## film of crystalline Re₃Al on a-HfO₂
ML-r2SCAN results
remark: a learned potential made the glass; this method failed a lab check
effective gate work function φ_m,eff: 4.13 eV

## film of crystalline Hf₃RuC₄ on a-SiO₂
ML-r2SCAN results
remark: a learned potential made the glass; this method failed a lab check
effective gate work function φ_m,eff: 4.12 eV

## film of crystalline WMo on a-ZrO₂, interfacial oxygen 7 nm⁻²
ML-r2SCAN results
remark: a learned potential made the glass; this method failed a lab check
effective gate work function φ_m,eff: 4.27 eV

## Ta3Ti on amorphous HfO2 with 2 O/nm² between them
ML-r2SCAN results
remark: a learned potential made the glass; this method failed a lab check
effective gate work function φ_m,eff: 3.75 eV

## film of crystalline NbRe on a-HfO₂
ML-r2SCAN results
remark: a learned potential made the glass; this method failed a lab check
effective gate work function φ_m,eff: 3.98 eV

## crystalline Cr3Mg on amorphous ZrO2
ML-r2SCAN results
remark: a learned potential made the glass; this method failed a lab check
effective gate work function φ_m,eff: 3.65 eV

## crystalline Nb3TaC4 on amorphous Al2O3 with 7 O/nm² between them
ML-r2SCAN results
remark: a learned potential made the glass; this method failed a lab check
effective gate work function φ_m,eff: 4.57 eV

## film of Au₃Si on a-HfSiO₄
ML-r2SCAN results
remark: a learned potential made the glass; this method failed a lab check
effective gate work function φ_m,eff: 4.64 eV

## film of Mo₃Mg on a-SiO₂
ML-r2SCAN results
remark: a learned potential made the glass; this method failed a lab check
effective gate work function φ_m,eff: 3.47 eV

## film of Ru₃Ni on a-HfSiO₄
ML-r2SCAN results
remark: a learned potential made the glass; this method failed a lab check
effective gate work function φ_m,eff: 4.63 eV

## CrW on amorphous HfO2 with 7 O/nm² between them
ML-r2SCAN results
remark: a learned potential made the glass; this method failed a lab check
effective gate work function φ_m,eff: 4.42 eV

## Ni3Ti on amorphous Al2O3 with 7 O/nm² between them
ML-r2SCAN results
remark: a learned potential made the glass; this method failed a lab check
effective gate work function φ_m,eff: 5.02 eV

## film of AgW on a-SiO₂
ML-r2SCAN results
remark: a learned potential made the glass; this method failed a lab check
effective gate work function φ_m,eff: 3.88 eV

## FeW on amorphous HfO2
ML-r2SCAN results
remark: a learned potential made the glass; this method failed a lab check
effective gate work function φ_m,eff: 4.02 eV

## film of Nb₃Ca on a-Al₂O₃
ML-r2SCAN results
remark: a learned potential made the glass; this method failed a lab check
effective gate work function φ_m,eff: 3.30 eV

## crystalline Zr3Mo on amorphous HfSiO4 with 7 O/nm² between them
ML-r2SCAN results
remark: a learned potential made the glass; this method failed a lab check
effective gate work function φ_m,eff: 3.81 eV

## film of MoSi₃ on a-HfO₂
ML-r2SCAN results
remark: a learned potential made the glass; this method failed a lab check
effective gate work function φ_m,eff: 3.87 eV

## InNb on amorphous HfO2
ML-r2SCAN results
remark: a learned potential made the glass; this method failed a lab check
effective gate work function φ_m,eff: 3.99 eV

## largely disordered Zr3Rh on amorphous HfO2
ML-r2SCAN results
remark: a learned potential made the glass; this method failed a lab check
effective gate work function φ_m,eff: 3.55 eV

## Pb3Mg on amorphous ZrO2
ML-r2SCAN results
remark: a learned potential made the glass; this method failed a lab check
effective gate work function φ_m,eff: 3.74 eV

## Mo3Zr on amorphous ZrO2 with 7 O/nm² between them
ML-r2SCAN results
remark: a learned potential made the glass; this method failed a lab check
effective gate work function φ_m,eff: 4.01 eV

## NbBe on amorphous Al2O3
ML-r2SCAN results
remark: a learned potential made the glass; this method failed a lab check
effective gate work function φ_m,eff: 3.86 eV

## crystalline MoTiN2 on amorphous HfO2
ML-r2SCAN results
remark: a learned potential made the glass; this method failed a lab check
effective gate work function φ_m,eff: 3.83 eV

## film of crystalline Ir₃W on a-Al₂O₃, interfacial oxygen 2 nm⁻²
ML-r2SCAN results
remark: a learned potential made the glass; this method failed a lab check
effective gate work function φ_m,eff: 5.20 eV

## film of Ir₃Mo on a-ZrO₂
ML-r2SCAN results
remark: a learned potential made the glass; this method failed a lab check
effective gate work function φ_m,eff: 4.62 eV

## AlV on amorphous Al2O3
ML-r2SCAN results
remark: a learned potential made the glass; this method failed a lab check
effective gate work function φ_m,eff: 3.73 eV

## film of Al₃Ti on a-HfO₂, interfacial oxygen 2 nm⁻²
ML-r2SCAN results
remark: a learned potential made the glass; this method failed a lab check
effective gate work function φ_m,eff: 3.60 eV

## film of Tc₃Ta on a-HfO₂
ML-r2SCAN results
remark: a learned potential made the glass; this method failed a lab check
effective gate work function φ_m,eff: 3.98 eV

## crystalline AlNb on amorphous Al2O3 with 4.5 O/nm² between them
ML-r2SCAN results
remark: a learned potential made the glass; this method failed a lab check
effective gate work function φ_m,eff: 4.02 eV

## film of crystalline Ni₃Cu on a-HfSiO₄
ML-r2SCAN results
remark: a learned potential made the glass; this method failed a lab check
effective gate work function φ_m,eff: 4.85 eV

## film of Ta₃Zn on a-SiO₂
ML-r2SCAN results
remark: a learned potential made the glass; this method failed a lab check
effective gate work function φ_m,eff: 4.03 eV

## film of crystalline NbTaC₂ on a-SiO₂
ML-r2SCAN results
remark: a learned potential made the glass; this method failed a lab check
effective gate work function φ_m,eff: 4.00 eV